Estimated by a model fitted to DFT

film of trigonal Cs$_{2}$PtC$_{2}$(11$\bar{2}$0) on rhombohedral InBO$_{3}$(10$\bar{1}$1); estimated r2SCAN+rVV10; ideal work of separation: 1.01 J m-2
Pnnm FeSe2(101) on Ibam SiSe2(110); estimated r2SCAN+rVV10; ideal work of separation: 0.35 J m-2
film of cubic RuAl(110) on hexagonal SrAs(10$\bar{1}$0); estimated r2SCAN+rVV10 (remark: this method failed a lab check: work of separation); ideal work of separation: 2.29 J m-2
film of cubic Sr$_{3}$SnO(110) on orthorhombic Ti$_{2}$Se(100); estimated r2SCAN+rVV10; ideal work of separation: 1.16 J m-2
film of trigonal MgBr$_{2}$(0001) on tetragonal BaCu$_{2}$O$_{2}$(100); estimated r2SCAN+rVV10; ideal work of separation: 0.31 J m-2
film of cubic LaS(100) on tetragonal TlInTe$_{2}$(110); estimated r2SCAN+rVV10 (remark: this method failed a lab check: work of separation); ideal work of separation: 1.23 J m-2
Cmcm Pd3Te2(110) on Pm-3m TiRu(110); estimated r2SCAN+rVV10; ideal work of separation: 3.47 J m-2
film of hexagonal TaS$_{2}$(0001) on orthorhombic Ca$_{3}$SiO(110); estimated r2SCAN+rVV10 (remark: this method failed a lab check: work of separation); ideal work of separation: 1.73 J m-2
film of tetragonal Gd$_{2}$BiO$_{2}$(001) on orthorhombic AlInN$_{2}$(010) [wurtzite (10-10)]; estimated r2SCAN+rVV10 (remark: this method failed a lab check: work of separation); ideal work of separation: 2.28 J m-2
film of cubic SrZrO$_{3}$(110) on tetragonal AgAlSe$_{2}$(101); estimated r2SCAN+rVV10; ideal work of separation: 1.13 J m-2
film of tetragonal V$_{3}$B$_{2}$(100) on cubic V$_{3}$Si(100); estimated r2SCAN+rVV10; ideal work of separation: 4.87 J m-2
film of cubic MgAg(100) on rhombohedral AgScO$_{2}$(01$\bar{1}$2); estimated r2SCAN+rVV10 (remark: this method failed a lab check: work of separation); ideal work of separation: 1.73 J m-2
film of hexagonal Ru(0001) on orthorhombic Ni$_{2}$Ge(100); estimated r2SCAN+rVV10; ideal work of separation: 3.64 J m-2
Pb(001) on Ti-ended Ti2GaC(0001) (211 MAX structure); estimated r2SCAN+rVV10 (remark: this method has passed no lab check, and failed one on pairs that react); ideal work of separation: 2.59 J m-2
Immm Na2PtO2(001) on Pnma GeSe(100); estimated r2SCAN+rVV10; ideal work of separation: 0.54 J m-2
film of tetragonal Rb$_{2}$CaH$_{4}$(001) on hexagonal SrCuAs(10$\bar{1}$0); estimated r2SCAN+rVV10; ideal work of separation: 0.75 J m-2
Fd-3m YRh2(110) on F-43m BN(100); estimated r2SCAN+rVV10 (remark: this method failed a lab check: work of separation); ideal work of separation: 3.47 J m-2
Pnma PtGe(001) on P63/mmc MnAs(10-10); estimated r2SCAN+rVV10; ideal work of separation: 2.12 J m-2
film of tetragonal SrGa$_{4}$(101) on hexagonal Co(0001); estimated r2SCAN+rVV10; ideal work of separation: 3.02 J m-2
film of cubic CsBr(110) on cubic PbSe(100); estimated r2SCAN+rVV10; ideal work of separation: 0.27 J m-2
film of tetragonal Ba$_{2}$OTe(001) on tetragonal CaZnF$_{4}$(001); estimated r2SCAN+rVV10; ideal work of separation: 0.69 J m-2
film of cubic Au(100) on orthorhombic Rb$_{2}$P$_{3}$(111); estimated r2SCAN+rVV10 (remark: this method failed a lab check: work of separation); ideal work of separation: 0.93 J m-2
film of cubic V(110) on tetragonal FeNi(101); estimated r2SCAN+rVV10; ideal work of separation: 5 J m-2
I4/mmm Y2BiO2(103) on P21/m ZrTe3(001); estimated r2SCAN+rVV10; ideal work of separation: 0.78 J m-2